Machine-learning estimates, not calculations

Formula  Theory  Remark  Work of separation [J/m²]
hexagonal MgB₂(101̄1)/trigonal Mg₄Nb₂O₉(0001)  ML-estimated r²SCAN+rVV10  this method failed a lab check: work of separation  1.07